- hexagonal WC(10-10) on hexagonal SrAs(10-10): ML-r2SCAN+rVV10 with HSE06 band edges (remark: this method failed a lab check) electron barrier -0.10 eV